* amorphous Mg54Al25Ge12Si9 oxide: ML-r2SCAN+rVV10 (remark: a learned potential made the glass) average bond length d_avg 1.914 Å
* amorphous (Ga0.54In0.46)2O3: ML-r2SCAN+rVV10 (remark: a learned potential made the glass) average bond length d_avg 2.023 Å
* amorphous Fe–Co–Si–B (70 at.% Fe, 12 at.% Co, 8 at.% Si and 10 at.% B): ML-DFT-r2SCAN (remark: a learned potential made the glass) average bond length d_avg 2.518 Å
* amorphous InSnMgOx (In:Sn:Mg = 74:20:6): ML-r2SCAN+rVV10 (remark: a learned potential made the glass) average bond length d_avg 2.136 Å